A fitted model's guesses for real and hypothetical materials

Formula  Symmetry  Case  Theory  Remark  Result
MnNbO4  No. 109  -  ML-r²SCAN+U  -  shear modulus 85 GPa
C17H16Cl3N3O  P-1  -  ML-r²SCAN+rVV10  -  estimated band gap 3.05 eV
AlGaN2 (0001)/TaPd2 interface  -  -  ML-r²SCAN with HSE06 band edges  this method failed a lab check  barrier height Φ_Bn 1.40 eV
RhAgMgSi  No. 216  -  ML-HSE06 hybrid DFT  -  estimated band gap 0.00 eV
GaAs/In0.0625Al0.9375As, coherently strained to (001)-oriented In0.125Al0.875Sb  -  -  ML-HSE06+SOC  this method failed a lab check  CBO (In0.0625Al0.9375As relative to GaAs) 0.67 eV
bilayer KRe2S4F7  -  -  ML-r²SCAN+rVV10  this method failed a lab check  work of separation 0.254 J m⁻²
PdPt12Sn3  No. 123  (103) slab  ML-r2SCAN meta-GGA  -  γ_surf 1.58 J m⁻²
a-(Al2O3)0.299(MgO)0.325(TiO2)0.247(HfO2)0.13  -  -  ML-r²SCAN+rVV10  a learned potential made the glass  ρ 4.12 g/cm³
Tb2SeS  R-3m  (10-17) surface  ML-r2SCAN meta-GGA  -  work function Φ 2.99 eV
Rb2SrSb4O12  No. 148  (0001) slab  ML-r2SCAN meta-GGA  -  IP 4.96 eV
a-(Al2O3)0.333(In2O3)0.293(WO3)0.26(SiO2)0.114  -  -  ML-r2SCAN meta-GGA  a learned potential made the glass  static dielectric constant 11.4
Pt3In on Ge(001)  -  -  ML-r²SCAN with HSE06 band edges  this method failed a lab check  barrier height Φ_Bn 0.67 eV